Learned estimates of DFT results for real and hypothetical materials

With ML-r²SCAN and r²SCAN+rVV10, we obtain for monoclinic Zn2Ga2Se2S3 [P21/c] a static dielectric constant of 9. With ML-DD-r²SCANH, we obtain for orthorhombic iron diphosphide [Pnnm] an estimated band gap of 1.0 eV.